- Pt2Ga3/GaSb(110) Schottky junction: ML-r2SCAN energy per unit interface area 0.62 J/m²
- YPtGe(001) surface (space group Pnma, no. 62): ML-r2SCAN surface energy γ 1.64 J/m²
- Sr2CaAl (space group Cmcm): ML-r²SCAN+rVV10 estimated E_gap 0.00 eV
- Rb5Te3 (space group I4/m, no. 87), Te interstitial migration, path: the easiest: ML-r²SCAN+rVV10 on a learned potential's paths barrier height for migration 0.54 eV
- AlSn on top of amorphous HfO2, with 7 interfacial O atoms per nm²: ML-r2SCAN (remark: a learned potential made the glass; this method failed a lab check) eWF 3.85 eV
- HfRh8(101) surface (space group I4/mmm, no. 139): ML-r2SCAN surface energy γ 2.45 J/m²
- ZrTi3Se (space group Pnma, no. 62), zirconium–titanium anti-site defect pair, charge: 0: ML-r2SCAN close anti-site pair energy 0.78 eV
- Mg3Zn on top of amorphous Al2O3: ML-r2SCAN (remark: a learned potential made the glass; this method failed a lab check) eWF 3.39 eV
- C16H17AlBrNS (space group P-1, no. 2): ML-r²SCAN+rVV10 estimated E_gap 2.75 eV
- CuAu(101) on Nb2O5(100): ML-r²SCAN+rVV10 (remark: this method failed a lab check) interfacial cleavage energy 0.75 J/m²
- Ho2GaSi2 (space group P4/mbm), (211) surface: ML-r2SCAN surface energy γ 1.10 J/m²
- Mo4N3(01-18) surface (space group R-3m, no. 166): an ML model of the study of adsorption in HSE06 (starting from r²SCAN's structures) E_ads(O) from HSE06 -1.29 eV
- In2IrAl3 (space group Cm, no. 8): ML-r2SCAN estimated E_gap 0.00 eV
- Mg5Pt6Zn (space group Cmmm, no. 65): ML-r2SCAN unscreened plasma frequency 6.70 eV
- Cs2LiInF6 (space group Fm-3m, no. 225): ML-r2SCAN clamped-ion permittivity ε∞ computed with the r2SCAN functional 2.32
- MgNi4Ag (space group F-43m), neutral Ni vacancy, Ni-rich: ML-r2SCAN formation energy 0.95 eV
- Sr2Be2ZnSi (space group Imm2), (100) surface: ML-r2SCAN surface energy γ 0.77 J/m²
- Y3BTeC3 (space group C2, no. 5): ML-r²SCAN+rVV10 estimated E_gap 0.00 eV
- Pd(111) on MgWO4(010): ML-r²SCAN+rVV10 with HSE06 band edges barrier height ΦBn 1.37 eV
- Ti2Si (space group I4/mcm, no. 140): ML-r²SCAN+rVV10 estimated E_gap 0.00 eV
- ZrCl2Te (space group R-3m, no. 166): ML-r2SCAN clamped-ion permittivity ε∞ computed with the r2SCAN functional 6.41
- Au (space group Cmcm), (001) surface: ML-r2SCAN WF 5.18 eV
- Ti35CoSi25 (space group P63/mcm, no. 193): ML-r2SCAN electrical resistivity at 300 K 99 μΩ·cm
- MnTa8Ni18 (space group I4/mmm, no. 139): ML-r2SCAN estimated E_gap 0.00 eV